# Predictions of a model fitted to DFT for real and hypothetical materials (not first-principles results)

ML-HSE06 + spin-orbit coupling run on junction between InGaAs (In content 56.25%) and GaAsSb (Sb content 12.5%), (001) orientation, at the in-plane lattice constant of InP (remark: this method failed a lab check) finished: valence band step from the second layer to the first layer = -0.24 eV
ML-HSE06 + spin-orbit coupling run on junction between InGaAs (In content 62.5%) and GaAsSb (Sb content 18.75%), (001) orientation, at the in-plane lattice constant of InP (remark: this method failed a lab check) finished: valence band step from the second layer to the first layer = -0.24 eV
ML-HSE06 + spin-orbit coupling run on junction between GaAsSb (Sb content 12.5%) and InGaAs (In content 25%), (110) orientation, at the in-plane lattice constant of GaAs (remark: this method failed a lab check) finished: valence band step from the second layer to the first layer = 0.09 eV
ML-HSE06 + spin-orbit coupling run on AlSb/In0.4375Al0.5Ga0.0625As0.375P0.625 on GaSb(110) (remark: this method failed a lab check) finished: valence band step from the second layer to the first layer = 0.45 eV
ML-HSE06 + spin-orbit coupling run on junction between Hg₀.₃₁₂₅Zn₀.₄₃₇₅Cd₀.₂₅S and ZnSSe (Se content 25%), (001) orientation, at the in-plane lattice constant of GaSb (remark: this method failed a lab check) finished: valence band step from the second layer to the first layer = -0.14 eV
ML-HSE06 + spin-orbit coupling run on In0.125Ga0.875As/Al0.125Ga0.875As0.875Sb0.125 on InP(001) (remark: this method failed a lab check) finished: valence band step from the second layer to the first layer = -0.05 eV
ML-HSE06 + spin-orbit coupling run on junction between InAlP (In content 81.25%) and In₀.₁₈₇₅Al₀.₈₁₂₅As₀.₆₈₇₅Sb₀.₃₁₂₅, (001) orientation, at the in-plane lattice constant of GaSb (remark: this method failed a lab check) finished: valence band step from the second layer to the first layer = -0.31 eV
ML-HSE06 + spin-orbit coupling run on In0.125Al0.6875Ga0.1875As/Al0.4375Ga0.5625As0.125Sb0.875 on GaSb(001) (remark: this method failed a lab check) finished: valence band step from the second layer to the first layer = -0.44 eV